Predictions of a model fitted to DFT for materials that may not exist (not first-principles results).

Q: What does ML-r2SCAN+rVV10 give for RbNdMgTe3 (space group No. 63)?
A: The mh is 0.68 m_0.

Task: estimate the ML-r²SCAN result for Ca4AuSb3 (space group No. 36).
Answer: mh 0.45 m_0

Q: What does ML-r²SCAN give for Mg8Al15OsO32 (space group R-3m)?
A: The mh is 16.2 m_0.

Q: What does ML-r2SCAN+U give for MnV2O7 (space group No. 2)?
A: The mh is 8.3 m_0.

Q: What does ML-r²SCAN give for BiAuO2 (space group C2/c)?
A: The mh is 1.18 m_0.

Task: estimate the ML-r²SCAN result for As4TeO13 (space group No. 74).
Answer: mh 2.99 m_0

Task: estimate the ML-r2SCAN+rVV10 result for CdHg3Pb8S12 (space group No. 5).
Answer: mh 0.79 m_0

Task: estimate the ML-r²SCAN result for Li2BiCeF8 (space group No. 82).
Answer: mh 48 m_0

Q: What does ML-r2SCAN+rVV10 give for RbMg2Cd2P3 (space group R-3m)?
A: The mh is 0.64 m_0.

Task: estimate the ML-r²SCAN result for Er2AlN3 (space group P212121).
Answer: mh 1.58 m_0

Task: estimate the ML-r²SCAN result for PbNbF7 (space group P4/mcc).
Answer: mh 1.48 m_0

Q: What does ML-r2SCAN+rVV10 give for Cs4Sr12Te9Se5 (space group No. 12)?
A: The mh is 1.12 m_0.

Task: estimate the ML-r2SCAN+U result for Sr2LaCr3W4O24 (space group No. 6).
Answer: mh 15.6 m_0

Task: estimate the ML-r2SCAN+rVV10 result for C7H20Cl3CoN4O5 (space group No. 7).
Answer: mh 17.3 m_0

Q: What does ML-r²SCAN give for Ba2Mg2UTiN6 (space group No. 11)?
A: The mh is 1.73 m_0.

Task: estimate the ML-r2SCAN, without spin-orbit coupling, averaged at 300 K, over all directions result for MgZn2N2 (space group No. 164).
Answer: avg. mh* 0.84 m_0

Q: What does ML-r2SCAN+rVV10 give for MoWO6 (space group No. 163)?
A: The mh is 2.94 m_0.

Q: What does ML-r²SCAN give for Rb3Ca2SbO6 (space group No. 12)?
A: The mh is 3.9 m_0.

Task: estimate the ML-r2SCAN+U result for Sr6Mn10SiSnPb2O26 (space group No. 142).
Answer: mh 6.4 m_0

Task: estimate the ML-r²SCAN result for C22F14 (space group No. 14).
Answer: mh 4.4 m_0

Task: estimate the ML-r2SCAN+rVV10 result for I11H15Cl5O2 (space group No. 2).
Answer: mh 2.97 m_0

Q: What does ML-r2SCAN+rVV10 give for K12NaBr21 (space group No. 2)?
A: The mh is 10.3 m_0.

Task: estimate the ML-r2SCAN+rVV10 result for KRb7Gd2Zr3S13 (space group No. 14).
Answer: mh 2.67 m_0

Task: estimate the ML-HSE06 with spin-orbit coupling where it matters, averaged at 300 K, over all directions result for Er3GaS6 (space group No. 36).
Answer: average effective mass of holes with the HSE06 hybrid functional 0.78 m_0